Within ML-DFT (r2SCAN), Li5Zn2GaAs4 (I-4) is found to have a bulk modulus of 54 GPa.

Within ML-r2SCAN with HSE06 band edges, the point defect W_{Bi} in Bi3(TeO6)(ScO3) (P63) (remark: further charges may be stable) is found to have a transition level above valence band (+1/0) of 3.0 eV.

Within ML-r2SCAN+rVV10 with HSE06 band edges, P on Sb's site in Ba3GaSb3 (Cmce) (remark: further charges may be stable) is found to have a transition level above valence band (0/-1) of 0.9 eV.

Be2Nb5 (C2/m) was studied in ML-DFT (r2SCAN), where its formation energy equals 0.0 eV/atom.

Within ML-DFT (r2SCAN), Mg5Be4Bi8Te21 (C2221) is found to have a shear modulus of 16 GPa.

Within ML-r2SCAN+rVV10, amorphous Ta2O5/La2O3-doped Al2O3 (12 mol% Ta2O5 and 5 mol% La2O3) (remark: a learned potential made the glass) is found to have a density of 4.3 g/cm³.

Within ML-r2SCAN+rVV10, Bi(0001) on TiAl-terminated antiperovskite-type Ti3AlN(111) (remark: this method failed a lab check) is found to have a work of separation of 1.6 J/m².

Within ML-r2SCAN+rVV10 with HSE06 band edges, P21/c La2SiO5(010) on I-42d CuAlS2(110) is found to have a valence offset (film less substrate) of -2.1 eV.

Within ML-DFT (r2SCAN), SnGe20Si11 (I-42m) (remark: without LO-TO splitting) is found to have a highest zone-center phonon frequency of 432 cm-1.

Within ML-DD-RSH-CAM, the point defect S_{In} in spinel FeIn2S4 (remark: further charges may be stable) is found to have a transition level above valence band (0/-1) of 1.4 eV.

Within ML-r2SCAN with HSE06 band edges, Lu3Si5 on AlGaN2(10-10) (remark: this method failed a lab check) is found to have an electron barrier of 1.5 eV.

Within ML-DFT (r2SCAN), Ca2Ga7Ge (P-4m2) is found to have a bulk modulus of 61 GPa.